ML estimates for possibly hypothetical materials.

When V2O5(001) with a Nb(110) overlayer is calculated with ML-r²SCAN+rVV10 with HSE06 band edges, the ΦBn is 0.3 eV.

We ran ML-r²SCAN+rVV10 with HSE06 band edges on CaTiO3(001) with a Ta(110) overlayer and found that its ΦBn is 0.0 eV.

We ran ML-r²SCAN+rVV10 with HSE06 band edges on La2SiO5(100) with a Ca(001) overlayer and found that its ΦBn is 1.2 eV.

We ran ML-r²SCAN+rVV10 with HSE06 band edges on α-cristobalite-type SiO2(001) with a Cu(111) overlayer and found that its ΦBn is 3.4 eV.